Surrogate-model predictions

crystal, functional, remark, ideal work of separation [J/m^2]
film of V3Ge(111) on InF3(01-12), ML-estimated r2SCAN+rVV10, this method failed a lab check: work of separation, 2.08
Ni(001)/B-ended MoB2(0001), ML-estimated r2SCAN+rVV10, "this method has passed no lab check, and failed one on pairs that react", 4.83
film of K(100) on Ti3AlC(100), ML-estimated r2SCAN+rVV10, -, 0.64
film of Sb2Te3(0001) on Rb2TeCl6(100), ML-estimated r2SCAN+rVV10, -, 0.15
film of Ir(100) on TlBr(110), ML-estimated r2SCAN+rVV10, this method failed a lab check: work of separation, 1.31
film of Pt(100) on Y2C(10-14), ML-estimated r2SCAN+rVV10, -, 4.42
film of TiN(100) on Pd3Te2(010), ML-estimated r2SCAN+rVV10, -, 1.47
R-3m TlSbTe2(10-14) on Fm-3m K2O(110), ML-estimated r2SCAN+rVV10, -, 0.74
film of YIr2(100) on LaNi2(100), ML-estimated r2SCAN+rVV10, -, 4.33
film of CsBr(110) on RbN3(001), ML-estimated r2SCAN+rVV10, -, 0.29
film of Ru7B3(0001) on RuB2(001), ML-estimated r2SCAN+rVV10, -, 4.23
film of Ba3SiO5(001) on SiO2(100) (I-42d), ML-estimated r2SCAN+rVV10, -, 1.76
film of KCuO2(110) on ZnSiO3(100), ML-estimated r2SCAN+rVV10, -, 1.1
film of Nb3Si2(100) on LaCuO3(01-12), ML-estimated r2SCAN+rVV10, -, 5.75
P63/mmc AuSn(0001) on Pm-3m HfRu(110), ML-estimated r2SCAN+rVV10, -, 2.97
Fm-3m NiO(100) on R-3 Ba2BiSbO6(11-20), ML-estimated r2SCAN+rVV10, -, 0.96